Surrogate-model predictions

4H-SiC (P63mc), F on Si's site next to a vacancy of C / surrogate DFT-HSE06 / binding energy (positive if they attract) (F_Si(-1) + v_C(-1) → F_Si–v_C(-2)) 3.69 eV
ferroelectric orthorhombic HfO2, In_Hf–Lu_Hf pair / surrogate DFT-HSE06 / binding energy (positive if they attract) (between neutral defects) 0.79 eV